Predictions of a model fitted to DFT:

crystal & symmetry & system & theory & remark & result \\
\hline
orthorhombic InAlSe₂ & No. 65 & - & ML-r²SCAN+rVV10 & - & predicted band gap E_g 0.36 eV \\
orthorhombic NpH₃ & No. 36 & - & ML-r2SCAN & - & shear modulus of elasticity 47.1 GPa \\
hexagonal RbBaDy(PO₄)₂ & No. 172 & - & ML-r2SCAN & - & bulk modulus B 77 GPa \\
rhombohedral SrMgO₂(101̄4) slab & No. 166 & - & ML-r2SCAN & - & E_vac − E_VBM 3.81 eV \\
ErPO4 & R3m & Mg on Er's site & ML-r²SCAN with HSE06 band edges & further charges may be stable; 4f levels left out & transition level ε(1-/0) measured from the VBM 1.47 eV \\
glassy Bi₇Ge₄₉Se₂₉Si₁₅ & - & - & an ML model of a learned potential & - & mass density ρ_m 4.57 g cm⁻³ \\
tetragonal Ag₂CuTeSe₄ & No. 82 & - & ML-HSE06 & - & predicted band gap E_g 0.00 eV \\
hexagonal MoCoP & No. 189 & - & ML-PBEsol & - & bulk modulus B 282 GPa \\